These calculated values have been blurred a little, so none is exact

approximate HSE06 predicts that a Hf–Si defect pair (Hf_{Ge}–Si_{Ge}) in alpha-quartz GeO2 has a pair binding energy for Hf_{Ge}⁰ + Si_{Ge}⁰ → (Hf_{Ge}-Si_{Ge})⁰ (energy released on pairing) of -0.12 eV.